Estimates only: a machine-learned model predicted what each named method would give, and no value below is a calculation or measurement. Some random noise has been added.

With surrogate r2SCAN, the interface segregation energy (lowest-energy interface site minus semiconductor bulk site) for In on the Si sublattice at the interface between amorphous Y2O3 and SiGe(001) (remark: an idealized interface; a learned potential made the glass) is -0.4 eV.
The stepwise interstitial binding energy that surrogate HSE06 assigns to an extra Co atom between lattice sites attached to the dopant-decorated vacancy In4V in silicon (remark: all defects neutral) is 1.9 eV.
For reference, the surrogate r2SCAN+rVV10 work of separation for β-YF3-type YF3(001) covered first with a sheet density of 1.0e15 Mn atoms per cm² and then with Os(0001) (remark: this method failed a lab check: a work of adhesion's change between two substrates) is 1.6 J/m².
For W at an interstitial site attached to the vacancy-centred Se4V cluster in silicon, surrogate HSE06 gives the attachment energy (one extra neutral interstitial joining a neutral cluster, positive if bound) as 0.4 eV.
Next is CoAl(110) bonded to C54-type TiSi2(111) with 7.8 atoms/nm² of S in between (remark: not checked against measurements), where surrogate r2SCAN puts the relaxed work of separation at about 0.9 J/m².
